Surrogate-model predictions

| formula | theory | remark | work of separation [J/m²] |
|---|---|---|---|
| Fm-3m lead fluoride (110)/R-3c lanthanum aluminate (11-20) interface | ML-estimated r2SCAN+rVV10 | - | 1.3 |
| Fm-3m Pt(110) on Fm-3m PtIn2(111) | ML-estimated r2SCAN+rVV10 | - | 3.4 |
| P-42_1m barium trisulfide (101)/F-43m aluminum arsenide (111)A interface | ML-estimated r2SCAN+rVV10 | - | 0.7 |
| Fm-3m strontium fluoride (110)/Fd-3m cobalt chromite (110) interface | ML-estimated r2SCAN+rVV10 | - | 1 |
| fluorite-type ceria(111) with a platinum(001) overlayer | ML-estimated r2SCAN+rVV10 | this method failed a lab check: a work of adhesion's change between two substrates | 1.5 |
| P2_1/m Ir4Si5(001)/Pm-3m NdHg(110) interface | ML-estimated r2SCAN+rVV10 | - | 2.6 |
| R-3m LiPb(11-20)/I4/mcm pentamolybdenum trisilicide (101) interface | ML-estimated r2SCAN+rVV10 | - | 1.8 |
| P6_3/mmc erbium(0001)/C2/m cobalt monogermanide (001) interface | ML-estimated r2SCAN+rVV10 | - | 4.1 |
| Fm-3m hafnium nitride (100)/Pm-3m thorium monotelluride (111) interface | ML-estimated r2SCAN+rVV10 | - | 1.6 |
| Cmcm Zr3AlN(001)/Cmcm scandium monosilicide (001) interface | ML-estimated r2SCAN+rVV10 | - | 2.4 |
| Fm-3m copper(111)/R-3m LiPb(01-12) interface | ML-estimated r2SCAN+rVV10 | - | 1.8 |
| P4_2/mnm CoGa3(111)/Pmmn TaNi3(100) interface | ML-estimated r2SCAN+rVV10 | - | 3.3 |